Cr(SeO4)F (No. 15) was studied in ML-r2SCAN+U, where its heat of formation equals -1.58 eV per atom. Within ML-r²SCAN, amorphous Al-Si-La-O-N (cation ratio Al:Si:La = 65:28:7, N/(N+O) = 0.08) (remark: a learned potential made the glass) is found to have an estimated bandgap with tail states of 3.66 eV. Within ML-GGA-PBEsol, a neutral missing aluminum atom (v_Al) in La2Ag5Al5 (No. 47) (Al-rich chemical potentials) is found to have an energy of formation of 1.50 eV. crystalline MoN on an a-HfSiO4 substrate was studied in ML-r²SCAN (remark: a learned potential made the glass), where its unrelaxed work of adhesion equals 1.39 J/m². amorphous SiO2/HfO2 with an oxide layer of 75% Ag and 25% In was studied in ML-r²SCAN (remark: a learned potential made the glass; this method failed a lab check; the HfO2 is largely crystalline), where its Vt shift equals -0.812 V. Y2VIn3CoN7 (No. 5) was studied in ML-r²SCAN, where its heat of formation equals -0.66 eV per atom. amorphous Ga–Si–B (57 at.% Ga, 4 at.% Si and 39 at.% B) was studied in ML-r²SCAN (remark: a learned potential made the glass; the modulus is about 15% above a fully relaxed glass's), where its modulus of elasticity equals 109 GPa. Within ML-r2SCAN+rVV10, amorphous InSnTiOx (In:Sn:Ti = 42:30:28) (remark: a learned potential made the glass) is found to have a formation energy of -2.23 eV per atom. a (111)-oriented ScPd3Sn surface (No. 63) was studied in an ML model of the study of adsorption in HSE06 (starting from r2SCAN's structures), where its E_ads(Cl) from HSE06 equals -1.82 eV. Within ML-r2SCANh, Pd3TiO8 (No. 6) is found to have a low-frequency dielectric constant of 18.4. Within ML-r²SCAN, Cr3FeB2 (No. 42) is found to have a B0 of 266 GPa. amorphous Al47Hf47Fe6 oxide was studied in ML-r2SCAN+rVV10 (remark: a learned potential made the glass), where its formation energy equals -3.43 eV per atom.